Surrogate-model predictions

film of hexagonal TaB2(0001) on hexagonal Hf5Ge3(10-10) by surrogate r2SCAN+rVV10 -> ideal work of separation (W_sep) 4.7 J/m²
film of α-ZnAl2S4(110) on cubic Ca3BiN(110) by surrogate r2SCAN+rVV10 -> ideal work of separation (W_sep) 1.68 J/m²
Sr(111) in contact with PdSi(111) by surrogate r2SCAN+rVV10 (remark: this method has passed no lab check, and failed one on pairs that react) -> separation work 2.08 J/m²
Pm-3n V3Sb(110) on Pbcn MgNb2O6(010) by surrogate r2SCAN+rVV10 (remark: this method failed a lab check: work of separation) -> ideal work of separation (W_sep) 2.95 J/m²
film of cubic SrPd2(100) on cubic PbS(100) by surrogate r2SCAN+rVV10 (remark: this method failed a lab check: work of separation) -> ideal work of separation (W_sep) 1.34 J/m²
film of orthorhombic SrSn(010) on trigonal TiTe2(0001) by surrogate r2SCAN+rVV10 -> ideal work of separation (W_sep) 0.97 J/m²
film of cubic Sc3InN(100) on cubic V3Si(100) by surrogate r2SCAN+rVV10 -> ideal work of separation (W_sep) 3.89 J/m²
film of rock-salt ThGe(100) on orthorhombic CaNb2O4(100) by surrogate r2SCAN+rVV10 (remark: this method failed a lab check: work of separation) -> ideal work of separation (W_sep) 1.37 J/m²
Pnma HfSi(001) on Cmcm Nb2B3(010) by surrogate r2SCAN+rVV10 -> ideal work of separation (W_sep) 3.7 J/m²
film of cubic NiMnSb(111) on tetragonal TlInTe2(100) by surrogate r2SCAN+rVV10 (remark: this method failed a lab check: work of separation) -> ideal work of separation (W_sep) 1.32 J/m²
film of rhombohedral PdCoO2(01-12) on trigonal SrZn2As2(10-11) by surrogate r2SCAN+rVV10 (remark: this method failed a lab check: work of separation) -> ideal work of separation (W_sep) 0.91 J/m²
film of trigonal Ti3O(0001) on tetragonal Zr2Ni(110) by surrogate r2SCAN+rVV10 -> ideal work of separation (W_sep) 4.12 J/m²